Estimates for ideal, clean interfaces

Compound; Theory; Remark; Result
Pnma PtSi(011) on I-42d CuGaSe2(103); ML-r2SCAN+rVV10; this method failed a lab check: work of separation; work of separation (WoS) 1.31 J m-2
Cmcm ZrGe2(010) on Fm-3m Li2Te(111); ML-r2SCAN+rVV10; this method failed a lab check: work of separation; work of separation (WoS) 0.84 J m-2
nickel(111) on a hafnium nitride (110) (rock salt structure) substrate; ML-r2SCAN+rVV10; this method has passed no lab check, and failed one on pairs that react; interfacial cleavage energy 3.89 J m-2
niobium disilicide (10-10) (P6222) deposited on cesium lead bromide (110) (Pm-3m); ML-r2SCAN+rVV10; this method failed a lab check: work of separation; work of separation (WoS) 1.06 J m-2
I4/mcm Mo5Ge3(101) on R3c BiAlO3(11-20); ML-r2SCAN+rVV10; this method failed a lab check: work of separation; work of separation (WoS) 2.6 J m-2
tantalum(110) (Im-3m) deposited on Sr4P2O(101) (I4/mmm); ML-r2SCAN+rVV10; this method failed a lab check: work of separation; work of separation (WoS) 1.8 J m-2
aluminum(110) (Fm-3m) deposited on iron(110) (Im-3m); ML-r2SCAN+rVV10; -; work of separation (WoS) 3.63 J m-2
Pt(001) on MoB(110) (α-MoB structure); ML-r2SCAN+rVV10; this method has passed no lab check, and failed one on pairs that react; interfacial cleavage energy 4.54 J m-2
LaRu2(111) (Fd-3m) deposited on ruthenium(10-11) (P63/mmc); ML-r2SCAN+rVV10; -; work of separation (WoS) 3.61 J m-2
rhenium(0001) on an yttrium orthoaluminate (100) (orthorhombic perovskite structure) substrate; ML-r2SCAN+rVV10; this method failed a lab check: a work of adhesion's change between two substrates; interfacial cleavage energy 1.6 J m-2
strontium(001) on a calcium tungstate (112) (scheelite structure) substrate; ML-r2SCAN+rVV10; this method failed a lab check: a work of adhesion's change between two substrates; interfacial cleavage energy 0.87 J m-2
GeAsSe(001) (Pnna) deposited on potassium tetrachloroplatinate (001) (P4/mmm); ML-r2SCAN+rVV10; -; work of separation (WoS) 0.15 J m-2
titanium(10-11) (P63/mmc) deposited on NdGa2(10-11) (P6/mmm); ML-r2SCAN+rVV10; -; work of separation (WoS) 3.16 J m-2
Ti3AlC(111) (Pm-3m) deposited on praseodymium hexaboride (111) (Pm-3m); ML-r2SCAN+rVV10; -; work of separation (WoS) 3.92 J m-2
Zr2Se(010) (Pnnm) deposited on strontium(10-10) (P63/mmc); ML-r2SCAN+rVV10; -; work of separation (WoS) 1.51 J m-2
iridium monosilicide (101) (Pnma) deposited on boron carbide (010) (Cm); ML-r2SCAN+rVV10; this method failed a lab check: work of separation; work of separation (WoS) 3.1 J m-2
gallium antimonide (100) (F-43m) deposited on bismuth oxyselenide (101) (I4/mmm); ML-r2SCAN+rVV10; -; work of separation (WoS) 0.81 J m-2
Pm-3m TiRu(110) on F-43m TaRuSb(110); ML-r2SCAN+rVV10; this method failed a lab check: work of separation; work of separation (WoS) 4.75 J m-2
Cc Cu2SnS3(010) on R-3c LaAlO3(11-20); ML-r2SCAN+rVV10; -; work of separation (WoS) 1.06 J m-2
chromium aluminum carbide (0001) (P63/mmc) deposited on zirconium digermanide (021) (Cmcm); ML-r2SCAN+rVV10; -; work of separation (WoS) 3.87 J m-2
cobalt(0001) (P63/mmc) deposited on TiGa3(001) (I4/mmm); ML-r2SCAN+rVV10; -; work of separation (WoS) 4.07 J m-2
Fdd2 PdF4(010) on Fd-3m Ge(100); ML-r2SCAN+rVV10; -; work of separation (WoS) 3.89 J m-2
Pnma TiSi(110) on Pm-3n W(110); ML-r2SCAN+rVV10; -; work of separation (WoS) 5.54 J m-2
cobalt aluminide (100) (Pm-3m) deposited on titanium disilicide (111) (Fddd); ML-r2SCAN+rVV10; -; work of separation (WoS) 5.42 J m-2